Estimates for ideal, clean interfaces

ML-predicted r²SCAN+rVV10 run on Pbcn BiVO4(010) on R-3c Ga2O3(01-12) finished: W_sep = 1.74 J/m²
ML-predicted r²SCAN+rVV10 run on Ni(001)/HfO₂(001) (tetragonal zirconia structure) (remark: this method failed a lab check: a work of adhesion's change between two substrates) finished: W_sep = 1.63 J/m²
ML-predicted r²SCAN+rVV10 run on BaSnO₃(100) [Pm3̄m]/RbCl(100) [Fm3̄m] stack finished: W_sep = 0.44 J/m²
ML-predicted r²SCAN+rVV10 run on HfSi₂(010) [Cmcm]/Pd₄S(001) [P4̄2₁c] stack finished: W_sep = 5.02 J/m²
ML-predicted r²SCAN+rVV10 run on Tc(0001) [P6₃/mmc]/BaSnF₆(112̄0) [R3̄] stack (remark: this method failed a lab check: work of separation) finished: W_sep = 0.67 J/m²
ML-predicted r²SCAN+rVV10 run on LaSF(101) [P4/nmm]/Ba₃In₂O₆(001) [I4/mmm] stack finished: W_sep = 0.9 J/m²
ML-predicted r²SCAN+rVV10 run on PbZrO₃(100) [Pbam]/Ca₃BiN(110) [Pm3̄m] stack finished: W_sep = 2.12 J/m²
ML-predicted r²SCAN+rVV10 run on AlSb(111)B [F4̄3m]/BN(0001) [P6₃/mmc] stack finished: W_sep = 0.33 J/m²
ML-predicted r²SCAN+rVV10 run on BaSrTi₂O₆(100) [I4mm] [perovskite (110)]/SnO₂(100) [P4₂/mnm] stack finished: W_sep = 1.81 J/m²
ML-predicted r²SCAN+rVV10 run on Fm-3m ScS(100) on P2/c MgWO4(110) (remark: this method failed a lab check: work of separation) finished: W_sep = 1.05 J/m²
ML-predicted r²SCAN+rVV10 run on Pa-3 PdAs2(110) on P63/mmc Pt2B(10-10) finished: W_sep = 1.95 J/m²
ML-predicted r²SCAN+rVV10 run on R-3c Ga2O3(10-11) on P63mc MgTe(10-10) finished: W_sep = 1.27 J/m²
ML-predicted r²SCAN+rVV10 run on Pbcn W2C(010) on I4/mcm Hf2Ge(112) finished: W_sep = 5.32 J/m²
ML-predicted r²SCAN+rVV10 run on Pt(001) on ZnWO4(010) (wolframite structure) (remark: this method failed a lab check: a work of adhesion's change between two substrates) finished: W_sep = 0.85 J/m²
ML-predicted r²SCAN+rVV10 run on OsAl₂(001) [I4/mmm]/BaMg₂As₂(0001) [P3̄m1] stack finished: W_sep = 1.19 J/m²
ML-predicted r²SCAN+rVV10 run on TiSb₂(101) [I4/mcm]/Nb₂AlC(0001) [P6₃/mmc] stack finished: W_sep = 3.55 J/m²